Estimated by a model fitted to DFT

With surrogate r2SCAN+rVV10, we obtain for P42/mnm MoO2(101) on P21 Te2O5(001) (remark: this method failed a lab check: work of separation) a separation work of 1.7 J/m².
With surrogate r2SCAN+rVV10, we obtain for R-3m MoB2(10-14) grown on P63/mmc ScTe(10-11) a separation work of 2.2 J/m².